Surrogate-model predictions

{"compound": "zinc-blende GaP", "system": "As-Te pair (AsGa–TeP)", "method": "surrogate HSE06", "binding energy of the complex (As_Ga[0] + Te_P[+] → (As_Ga–Te_P)[+], isolated defects minus complex) [eV]": 0.52}
{"compound": "wurtzite GaN", "space_group": "P63mc", "system": "Cd on Ga's site next to Cu on Ga's site", "method": "ML-HSE06", "remark": "shallow levels aren't counted", "(2-/3-) triple acceptor level above the valence band [eV]": 2.39}
{"compound": "rutile SnO₂", "space_group": "No. 136", "system": "migration of the Co interstitial, q = +1", "method": "ML-estimated r2SCAN", "migration barrier [eV]": 0.5}
{"compound": "alpha-Al₂O₃", "system": "Ca-F pair (CaAl–FO)", "method": "ML-estimated HSE06", "binding energy of the complex (neutral pair from neutral constituents, isolated defects minus complex) [eV]": 8.02}